Task: estimate the ML-r2SCAN+rVV10 with HSE06 band edges result for rhombohedral InF3(01-12) covered by fcc Au(111) (remark: this method failed a lab check).
Answer: E_c − E_F at the interface 1.55 eV

Q: What does ML-r2SCAN0 give for trigonal Cs2F6Pb (P-3m1, no. 164) (remark: without LO-TO splitting)?
A: The highest-frequency Γ mode without LO–TO splitting is 531 cm⁻¹.

Q: What does ML-HSE06+SOC give for the In0.6875Al0.3125As0.5625P0.4375/InP interface (substrate: In0.5Al0.5As(001)) (remark: this method failed a lab check)?
A: The valence band step from InP to In0.6875Al0.3125As0.5625P0.4375 is 0.12 eV.

Task: estimate the ML-r2SCAN meta-GGA result for hexagonal C3GeMo2Sc2 (P63/mmc, no. 194).
Answer: enthalpy of formation -0.51 eV atom⁻¹

Task: estimate the ML-r2SCAN meta-GGA result for monoclinic IrMoO5 (Cc, no. 9).
Answer: plasma frequency 1.55 eV

Task: estimate the ML-HSE06+SOC result for the ZnSe/Hg0.375Zn0.625S0.6875Se0.3125 interface (substrate: ZnSe(001)) (remark: this method failed a lab check).
Answer: conduction band step from ZnSe to Hg0.375Zn0.625S0.6875Se0.3125 -0.85 eV

Q: What does ML-r2SCAN+rVV10 give for HfS2 monolayer in contact with As(01-12)?
A: The ideal work of separation (unrelaxed) is 0.34 J m⁻².

Task: estimate the ML-HSE06 hybrid DFT result for rhombohedral Cr4Lu7O16Rb3Sn (R3m, no. 160) (remark: without LO-TO splitting).
Answer: highest-frequency Γ mode without LO–TO splitting 705 cm⁻¹

Task: estimate the ML-r2SCAN meta-GGA result for a pair of Y_Ge and Ge_Y antisite defects in rhombohedral Ge4ScY6 (R-3m, no. 166) (charge: 0).
Answer: E_f (close antisite pair) 3.59 eV

Q: What does ML-r2SCAN+rVV10 with HSE06 band edges give for α-In2Se3 monolayer (octahedral In down) in contact with Ni(110) (remark: this method failed a lab check)?
A: The E_c − E_F at the interface is -0.21 eV.

Q: What does ML-r2SCAN+rVV10 give for BiOI monolayer in contact with Ti2CCl2?
A: The ideal work of separation (unrelaxed) is 0.23 J m⁻².

Task: estimate the ML-r2SCAN+U result for tetragonal Ag4F6Pd (P4/mnc, no. 128).
Answer: CBM effective mass 0.81 m_e

Task: estimate the ML-HSE06 hybrid DFT result for orthorhombic Be2Cd3O5 (Cmc21, no. 36).
Answer: optical permittivity ε_opt 4.02

Task: estimate the ML-r2SCAN+rVV10 result for melt-quenched amorphous Al-H (17 at.% H, balance Al, 2.230 g/cm3) (remark: a learned potential made the glass).
Answer: formation energy relative to the pure elements 0.09 eV atom⁻¹

Q: What does ML-r2SCAN meta-GGA give for Pb in Pd at 600 K?
A: The grain boundary segregation free energy is -0.34 eV.

Task: estimate the ML-r2SCAN+rVV10 with HSE06 band edges result for orthorhombic BaGeO3(001) covered by L10 NbIr(100) (remark: this method failed a lab check).
Answer: E_c − E_F at the interface 0.29 eV